ML estimates (not calculations):

When VRuLi2O6 in Pc is calculated with ML-HSE06, the estimated bandgap is 1.92 eV.

When the (110) surface plane of Ga2S3 in C2/c (from the bulk band edges) is calculated with ML-r²SCAN+rVV10, the ionization energy is 6.27 eV.

When a-SiO2-CaO-B2O3 (40 mol% CaO and 17.6 mol% B2O3, balance SiO2) is calculated with ML-r²SCAN with HSE06's shift (remark: a learned potential made the glass; this method failed a lab check), the estimated Tauc bandgap Eg is 6.71 eV.

We ran ML-r²SCAN+rVV10 on the cubic TaC(100)/cubic HfO2(110) interface (remark: this method failed a lab check) and found that its ideal work of separation (W_sep) is 1.65 J/m^2.

When VB on InGaAs2(110) is calculated with ML-r2SCAN, the interface energy E_int is 2.08 J/m^2.

We ran ML-r2SCAN on the (111) surface of Sc4MgIn3 in P4/mmm and found that its work function φ is 3.79 eV.

When the zinc-blende BN(110)/monoclinic InTaO4(11-1) interface is calculated with ML-r²SCAN+rVV10 (remark: this method failed a lab check), the ideal work of separation (W_sep) is 1.66 J/m^2.

When the (001) surface plane of HfInS in P21/m is calculated with ML-r²SCAN+rVV10, the surface energy per unit area is 0.68 J/m^2.

We ran ML-r2SCAN on a-Ge44S10Sb23Sn23 (remark: a learned potential made the glass) and found that its dielectric constant κ (static) is 33.3.

When V2FeZrGe2 in P4mm is calculated with ML-r2SCAN, the intraband plasma frequency is 2.73 eV.

When the (11-21) surface of Cu2ZrSn in P63/mmc is calculated with ML-r2SCAN, the surface energy per unit area is 1.52 J/m^2.

When the Cd/SiGe(100) interface is calculated with ML-r2SCAN, the interface energy E_int is 0.72 J/m^2.

We ran ML-r2SCAN on Hf2Sc2RaS8 in Cc and found that its shear modulus G is 23.2 GPa.

When the (013) surface plane of Rh2Ir12Ga3Zn4La3 in P21/m is calculated with ML-r2SCAN, the work function φ is 4.27 eV.

When a-Ge6Se49Si10Te35 is calculated with an ML model of a learned potential, the mass per unit volume is 4.40 g/cm^3.

When the point defect N_{Te} in GeTe2 in I-42d (Δμ at the growth limit of lowest defect ΔHf) is calculated with ML-r²SCAN+rVV10 with HSE06 band edges (remark: further charges may be stable), the formation energy with the Fermi level at midgap is 2.58 eV.